- NbHf<sub>2</sub>Al (space group Ama2): ML-r2SCAN meta-GGA shear modulus 54 GPa
- K<sub>2</sub>CdSnS<sub>4</sub> (space group P-42m): ML-r²SCAN+rVV10 shear modulus 15.0 GPa
- Sr4Se3S (space group R-3m): ML-r²SCAN+rVV10 shear modulus 32.4 GPa
- Li<sub>3</sub>AuSb<sub>12</sub> (space group R-3): ML-DFT-LDA shear modulus 19.1 GPa
- La20Cu6Ru4Pb5 (space group P-3m1): ML-r2SCAN meta-GGA shear modulus 19.7 GPa
- Ti<sub>21</sub>Te<sub>2</sub>Ir<sub>6</sub>C<sub>8</sub> (space group Pm): ML-r2SCAN meta-GGA shear modulus 87 GPa
- La2CuGe3 (space group P-6m2): ML-r2SCAN meta-GGA shear modulus 53 GPa
- Mg2Ni4GaP3 (space group C2/m): ML-r2SCAN meta-GGA shear modulus 52 GPa